| compound | symmetry | method | resistivity ρ at 300 K [μΩ-cm] |
|---|---|---|---|
| TmCoSn | Pnma | ML-DFT-r2SCAN | 102 |